Machine-learning estimates, not calculations

compound; functional; work per unit area to separate the interface into two free surfaces [J/m^2]
rhombohedral PdCoO2 (01-15) grown on cubic Co2MnGa (100); estimated r²SCAN+rVV10; 3.88
tetragonal TiH2 (101) grown on cubic HfRu (111); estimated r²SCAN+rVV10; 3.11